KCa3Y6Sc2Si24 (P-6m2); ML-DFT (r2SCAN); bulk modulus 76 GPa
Pd₂NbCo₂ (C2/c, monoclinic); ML-DFT (r2SCAN); formation energy -0.1 eV per atom
Cr₃Co₃Cu₆S₈O₄ (P3̄m1, trigonal); ML-r2SCAN+U; shear modulus 38 GPa
interface between Nb₂Se₃ and 3C-SiC (001); ML-r2SCAN with HSE06 band edges (remark: this method failed a lab check); electron barrier 0.2 eV
Cu₂CoS₃ (Cmc2₁, orthorhombic); ML-hybrid DFT (HSE06); estimated band gap 0.0 eV
Fe₅Te₅Pd₃Rh₂ (P4₂nm, tetragonal); ML-r2SCAN+rVV10 (remark: without LO-TO splitting); highest zone-center phonon frequency 245 cm⁻¹
MgGa₃GeP₅ (C222, orthorhombic), (011) face; ML-r2SCAN+rVV10; ionization potential 5.5 eV
Ti₃Rh₅B₂ (P4/mbm, tetragonal); ML-DFT (r2SCAN); bulk modulus 241 GPa
amorphous germanium-arsenic-selenium (17 at.% Ge, 13 at.% As and 70 at.% Se); ML-r2SCAN+D3 (remark: a learned potential made the glass); estimated gap without tail states 1.8 eV
La0.5Y0.5LuO3/KTaO3 on YAl0.5Lu0.5O3(001); an ML model of a dielectric-dependent hybrid+SOC (remark: this method failed a lab check); hole barrier from the first layer into the second 0.6 eV
Te₅Sn₂As (I4/mcm, tetragonal); ML-DFT (r2SCAN); formation energy -0.1 eV per atom
La₄Ti₃O₁₂ (P2₁, monoclinic); ML-DFT (r2SCAN); electronic permittivity 5.1
Zn₃BeTe₄ (I4̄2m, tetragonal), substitutional vanadium impurity at the Zn site; ML-r2SCAN+rVV10 with HSE06 band edges (remark: further charges may be stable); transition level above valence band (+1/0) 0.7 eV
Ba₅Mo₂O₁₀ (Cc, monoclinic); ML-r2SCAN+U; mean electron effective mass 6 electron masses
CrSn₄CuGa₂ (Imm2, orthorhombic); ML-DFT (r2SCAN); formation energy 0.1 eV per atom
Mn₃ZnCo₁₀Sb₃Rh₃ (I4̄2m, tetragonal); ML-DFT (r2SCAN); bulk modulus 181 GPa
a-Ge₁₉.₃Ti₁₄O₆₆.₇; ML-r2SCAN with HSE06's shift (remark: a learned potential made the glass; this method failed a lab check); estimated Tauc gap 4.6 eV
Mg₃MnH₇ (P6₃/mmc, hexagonal), neutral Mn vacancy defect, Mn-rich; ML-DFT (r2SCAN); formation energy 2.7 eV
CrSnO₄F₂ (C2/m, monoclinic), (001) face, from the bulk band edges; ML-DFT (r2SCAN); ionization potential 9.4 eV
O-terminated PtCoO₂ (0001) (delafossite type)/lead (111) interface; ML-r2SCAN+rVV10 (remark: this method failed a lab check); work of separation 2.1 J/m²
YGe₃ (010)/magnesium oxide (100) interface; ML-r2SCAN+rVV10 with HSE06 band edges (remark: this method failed a lab check); electron barrier 1.8 eV
K₈Li₃Tl₁₃ (P4̄, tetragonal), (001) face; ML-DFT (r2SCAN); surface energy 0.3 J/m²
indium (101)/SrCuAs (0001); ML-r2SCAN+rVV10 (remark: this method failed a lab check); work of separation 1.1 J/m²
hafnium carbide (001) (rock salt type)/iridium (111) interface; ML-r2SCAN+rVV10 (remark: this method failed a lab check); work of separation 3.5 J/m²